Estimates, from a fitted model

# ML-estimated Debye temperature [kelvin]; ML-estimated bulk modulus B [GPa]; ML-estimated polycrystalline shear modulus [GPa]
Ru$_{0.98}$Rh$_{0.02}$Se$_{2}$, 400 154 99
Zr$_{2}$Co$_{0.77}$Fe$_{0.23}$, 250 103 28.8
tetragonal Ca$_{0.04}$Sr$_{0.96}$CrCoP$_{2}$ (No. 139), 370 79 53
SmIr, 200 119 34.3
MnRuBe, 510 192 106
SrCu$_{4}$Au, 260 93 34.2
Cs$_{2}$MoCrBr$_{2}$O$_{12}$, 210 21.8 11.1
Ba$_{0.11}$La$_{0.89}$In$_{3}$, 200 52 26.9
Sr3Sb2, 200 34.6 19.1
Co$_{2}$MnB, 510 227 112
SnRu, 300 143 66
ErAsPt, 250 132 53
orthorhombic Gd$_{2.4}$Y$_{0.6}$Ag$_{4}$Ge$_{4}$ (No. 71), 270 89 45.6
Ir$_{0.58}$Rh$_{0.36}$Se$_{1.96}$Mn$_{0.04}$, 230 106 40.9
YP4Ir6, 300 244 84
Fe$_{3}$Ag$_{2}$Se$_{2}$, 200 69 24.1
ZnCu2As2, 250 81 27.7
LaAsSSeO, 230 48.1 24.8
CeMnGe$_{3}$, 270 83 50
MgMn$_{2}$As$_{2}$, 300 52 33.4
Ga$_{0.1}$Fe$_{0.9}$, 400 142 70
PdTiO$_{2}$, 430 169 65
Y2CoSi8, 500 105 72
KBi1.5Pb0.5, 120 25.9 10.0